Surrogate-model predictions for real and hypothetical materials (not calculations):

1. Y<sub>0.74</sub>B<sub>0.26</sub>O<sub>0.83</sub>N<sub>0.45</sub> glass: ML-r2SCAN with HSE06's shift (remark: a learned potential made the glass; this method failed a lab check) predicted Tauc gap 3.7 eV
2. Si<sub>45</sub>Se<sub>35</sub>As<sub>15</sub>Sb<sub>5</sub> glass: ML-r2SCAN with HSE06's shift (remark: a learned potential made the glass; this method failed a lab check) predicted Tauc gap 1.5 eV
3. ZrO<sub>2</sub>-Li<sub>2</sub>O-SnO<sub>2</sub> glass (molar ratio 76:11.7:12.3): ML-r2SCAN with HSE06's shift (remark: a learned potential made the glass; this method failed a lab check) predicted Tauc gap 4.9 eV
4. W<sub>0.78</sub>B<sub>0.22</sub>O<sub>1.02</sub>N<sub>1.1</sub> glass: ML-r2SCAN with HSE06's shift (remark: a learned potential made the glass; this method failed a lab check) predicted Tauc gap 2.9 eV
5. Se<sub>41</sub>Sb<sub>40</sub>Te<sub>19</sub> glass: ML-r2SCAN with HSE06's shift (remark: a learned potential made the glass; this method failed a lab check) predicted Tauc gap 1.1 eV
6. S<sub>65</sub>Sb<sub>29</sub>Se<sub>6</sub> glass: ML-r2SCAN with HSE06's shift (remark: a learned potential made the glass; this method failed a lab check) predicted Tauc gap 1.7 eV
7. Al<sub>2</sub>O<sub>3</sub>-Ta<sub>2</sub>O<sub>5</sub>-Sc<sub>2</sub>O<sub>3</sub> glass (molar ratio 69:21:10): ML-r2SCAN with HSE06's shift (remark: a learned potential made the glass; this method failed a lab check) predicted Tauc gap 5.1 eV
8. Y<sub>2</sub>O<sub>3</sub>-SiO<sub>2</sub>-Al<sub>2</sub>O<sub>3</sub> glass (molar ratio 33.6:50.7:15.7): ML-r2SCAN with HSE06's shift (remark: a learned potential made the glass; this method failed a lab check) predicted Tauc gap 6.1 eV
9. SnO<sub>2</sub>-SiO<sub>2</sub>-ZrO<sub>2</sub>-Al<sub>2</sub>O<sub>3</sub> glass (molar ratio 56.5:25.1:13.6:4.7): ML-r2SCAN with HSE06's shift (remark: a learned potential made the glass; this method failed a lab check) predicted Tauc gap 3.5 eV
10. HfO<sub>2</sub>-Al<sub>2</sub>O<sub>3</sub>-Sc<sub>2</sub>O<sub>3</sub>-Ta<sub>2</sub>O<sub>5</sub> glass (molar ratio 72.6:12.7:10.2:4.5): ML-r2SCAN with HSE06's shift (remark: a learned potential made the glass; this method failed a lab check) predicted Tauc gap 5.3 eV
11. Nb<sub>2</sub>O<sub>5</sub>-Ta<sub>2</sub>O<sub>5</sub>-SiO<sub>2</sub>-TeO<sub>2</sub> glass (molar ratio 20.3:19.6:36.4:23.8): ML-r2SCAN with HSE06's shift (remark: a learned potential made the glass; this method failed a lab check) predicted Tauc gap 4.2 eV
12. amorphous Fe74Si26 oxide: ML-r2SCAN with HSE06's shift (remark: a learned potential made the glass; this method failed a lab check) predicted Tauc gap 4.1 eV
13. HfO<sub>2</sub>-MgO-B<sub>2</sub>O<sub>3</sub>-Al<sub>2</sub>O<sub>3</sub> glass (molar ratio 78.7:14.9:3.7:2.7): ML-r2SCAN with HSE06's shift (remark: a learned potential made the glass; this method failed a lab check) predicted Tauc gap 5.6 eV
14. HfO<sub>2</sub>-Ta<sub>2</sub>O<sub>5</sub>-TiO<sub>2</sub> glass (molar ratio 85.6:7:7.5): ML-r2SCAN with HSE06's shift (remark: a learned potential made the glass; this method failed a lab check) predicted Tauc gap 4.6 eV
15. amorphous Fe62Mo38 oxide: ML-r2SCAN with HSE06's shift (remark: a learned potential made the glass; this method failed a lab check) predicted Tauc gap 3.9 eV
16. Al<sub>2</sub>O<sub>3</sub>-SiO<sub>2</sub>-HfO<sub>2</sub> glass (molar ratio 36.1:32.7:31.3): ML-r2SCAN with HSE06's shift (remark: a learned potential made the glass; this method failed a lab check) predicted Tauc gap 6.0 eV
17. amorphous Zr48Zn28Ge24 oxide: ML-r2SCAN with HSE06's shift (remark: a learned potential made the glass; this method failed a lab check) predicted Tauc gap 4.9 eV
18. Nb<sub>2</sub>O<sub>5</sub>-SiO<sub>2</sub> glass (molar ratio 58.7:41.3): ML-r2SCAN with HSE06's shift (remark: a learned potential made the glass; this method failed a lab check) predicted Tauc gap 4.3 eV
19. amorphous Ag6Se55Te39: ML-r2SCAN with HSE06's shift (remark: a learned potential made the glass; this method failed a lab check) predicted Tauc gap 0.6 eV
20. SiO<sub>2</sub>-Sc<sub>2</sub>O<sub>3</sub>-ZrO<sub>2</sub> glass (molar ratio 89.9:5.8:4.2): ML-r2SCAN with HSE06's shift (remark: a learned potential made the glass; this method failed a lab check) predicted Tauc gap 6.3 eV
21. WO<sub>3</sub>-SnO<sub>2</sub>-ZrO<sub>2</sub>-Ga<sub>2</sub>O<sub>3</sub> glass (molar ratio 47.1:34.6:13.6:4.7): ML-r2SCAN with HSE06's shift (remark: a learned potential made the glass; this method failed a lab check) predicted Tauc gap 4.0 eV
22. ZrO<sub>2</sub>-Ta<sub>2</sub>O<sub>5</sub>-Nb<sub>2</sub>O<sub>5</sub> glass (molar ratio 59.2:23.9:16.9): ML-r2SCAN with HSE06's shift (remark: a learned potential made the glass; this method failed a lab check) predicted Tauc gap 4.5 eV
23. SiO<sub>2</sub>-Al<sub>2</sub>O<sub>3</sub>-Li<sub>2</sub>O glass (molar ratio 75.8:19.3:5): ML-r2SCAN with HSE06's shift (remark: a learned potential made the glass; this method failed a lab check) predicted Tauc gap 6.6 eV
24. SiO<sub>2</sub>-Y<sub>2</sub>O<sub>3</sub>-MgO glass (molar ratio 68.5:12.4:19.1): ML-r2SCAN with HSE06's shift (remark: a learned potential made the glass; this method failed a lab check) predicted Tauc gap 6.5 eV
25. amorphous N67Si33 oxynitride with 75% N: ML-r2SCAN with HSE06's shift (remark: a learned potential made the glass; this method failed a lab check) predicted Tauc gap 4.3 eV
26. TiO<sub>2</sub>-Y<sub>2</sub>O<sub>3</sub> glass (molar ratio 83.7:16.3): ML-r2SCAN with HSE06's shift (remark: a learned potential made the glass; this method failed a lab check) predicted Tauc gap 4.2 eV
27. amorphous W80Ca20 oxide: ML-r2SCAN with HSE06's shift (remark: a learned potential made the glass; this method failed a lab check) predicted Tauc gap 4.3 eV
28. Nb<sub>2</sub>O<sub>5</sub>-BaO-HfO<sub>2</sub> glass (molar ratio 34.2:37.6:28.2): ML-r2SCAN with HSE06's shift (remark: a learned potential made the glass; this method failed a lab check) predicted Tauc gap 4.6 eV
29. Ga<sub>0.88</sub>B<sub>0.12</sub>O<sub>0.6</sub>N<sub>0.6</sub> glass: ML-r2SCAN with HSE06's shift (remark: a learned potential made the glass; this method failed a lab check) predicted Tauc gap 2.9 eV
30. SiO<sub>2</sub>-HfO<sub>2</sub>-Ta<sub>2</sub>O<sub>5</sub>-La<sub>2</sub>O<sub>3</sub> glass (molar ratio 52.1:26.7:11.5:9.7): ML-r2SCAN with HSE06's shift (remark: a learned potential made the glass; this method failed a lab check) predicted Tauc gap 5.4 eV
31. Ge<sub>50</sub>Se<sub>38</sub>Te<sub>12</sub> glass: ML-r2SCAN with HSE06's shift (remark: a learned potential made the glass; this method failed a lab check) predicted Tauc gap 0.7 eV
32. amorphous O69Si31 oxynitride with 11% N: ML-r2SCAN with HSE06's shift (remark: a learned potential made the glass; this method failed a lab check) predicted Tauc gap 5.4 eV